* Ag2BeSnSe4 (I-4), at 300 K: ML-r2SCAN lattice thermal conductivity κl in the absence of isotopic disorder 0.76 W/(m·K)
* AlLaSrO4 (P2_12_12_1), temp. 300 K: ML-r2SCAN lattice thermal conductivity κl in the absence of isotopic disorder 2.59 W/(m·K)
* GaY3Po6 (C2/m), temperature: 300: ML-r2SCAN directionally averaged lattice thermal conductivity κl at 300 K for a monoisotopic composition (Peierls–Boltzmann equation, r2SCAN) 0.94 W/(m·K)
* HgZnS2 (R3m): ML-r²SCAN+rVV10 directionally averaged lattice thermal conductivity κl at 300 K for a monoisotopic composition (Peierls–Boltzmann equation, r2SCAN) 1.69 W/(m·K)
* Bi3Sr2RbSe2S5 (P6_3/mmc): ML-r2SCAN directionally averaged lattice thermal conductivity κl at 300 K for a monoisotopic composition (Peierls–Boltzmann equation, r2SCAN) 1.46 W/(m·K)
* TiBaAsPO8 (C2/m), temp. 300 K: ML-r2SCAN lattice thermal conductivity κl in the absence of isotopic disorder 2.15 W/(m·K)
* CaNiN2O7 (P-3m1), at 300 K: ML-r²SCAN+U lattice thermal conductivity κl in the absence of isotopic disorder 2.73 W/(m·K)
* KI3 (Pnma), temp. 300 K: ML-r²SCAN+rVV10 lattice thermal conductivity κl in the absence of isotopic disorder 0.34 W/(m·K)
* 1T-MnLi2O2: ML-r2SCAN directionally averaged lattice thermal conductivity κl at 300 K for a monoisotopic composition (Peierls–Boltzmann equation, r2SCAN) 7.3 W/(m·K)
* BiNa5Se4 (Pbca), temperature: 300: ML-r²SCAN+rVV10 directionally averaged lattice thermal conductivity κl at 300 K for a monoisotopic composition (Peierls–Boltzmann equation, r2SCAN) 0.68 W/(m·K)
* Ba8SSe7 (F-43m): ML-r2SCAN directionally averaged lattice thermal conductivity κl at 300 K for a monoisotopic composition (Peierls–Boltzmann equation, r2SCAN) 4.0 W/(m·K)
* CdLi2GeS4 (I-42m): ML-r²SCAN+rVV10 directionally averaged lattice thermal conductivity κl at 300 K for a monoisotopic composition (Peierls–Boltzmann equation, r2SCAN) 6.8 W/(m·K)
* NiFeCr2Na3O10 (C2/m), temp. 300 K: ML-r²SCAN+U lattice thermal conductivity κl in the absence of isotopic disorder 2.24 W/(m·K)
* Be8GeSi2P2Se7 (Pmm2): ML-r2SCAN directionally averaged lattice thermal conductivity κl at 300 K for a monoisotopic composition (Peierls–Boltzmann equation, r2SCAN) 78 W/(m·K)
* GeSn15C16 (I-43m), temperature: 300: ML-r2SCAN directionally averaged lattice thermal conductivity κl at 300 K for a monoisotopic composition (Peierls–Boltzmann equation, r2SCAN) 77 W/(m·K)
* C3H5N9 (P-1), temp. 300 K: ML-r2SCAN lattice thermal conductivity κl in the absence of isotopic disorder 2.38 W/(m·K)
* Cu6InMg3Na3O9 (P-1), temp. 300 K: ML-r2SCAN lattice thermal conductivity κl in the absence of isotopic disorder 5.9 W/(m·K)
* Ca3K2F8 (R-3), temp. 300 K: ML-r²SCAN+U lattice thermal conductivity κl in the absence of isotopic disorder 2.55 W/(m·K)
* Al2Mg3N4 (P2_1/c), temperature: 300: ML-r²SCAN+rVV10 directionally averaged lattice thermal conductivity κl at 300 K for a monoisotopic composition (Peierls–Boltzmann equation, r2SCAN) 8.4 W/(m·K)
* V2O6H3 (P-1), temp. 300 K: ML-r²SCAN+U lattice thermal conductivity κl in the absence of isotopic disorder 6.8 W/(m·K)
* Ba2SbWN5 (Cmc21), at 300 K: ML-r2SCAN lattice thermal conductivity κl in the absence of isotopic disorder 2.94 W/(m·K)
* Y2S3 (R-3c), temp. 300 K: ML-r2SCAN lattice thermal conductivity κl in the absence of isotopic disorder 6.0 W/(m·K)
* In2Cd3Zn3As14 (P2_1/c), temp. 300 K: ML-r2SCAN lattice thermal conductivity κl in the absence of isotopic disorder 1.75 W/(m·K)
* DyCsS2 (P6_3/mmc): ML-r2SCAN directionally averaged lattice thermal conductivity κl at 300 K for a monoisotopic composition (Peierls–Boltzmann equation, r2SCAN) 3.7 W/(m·K)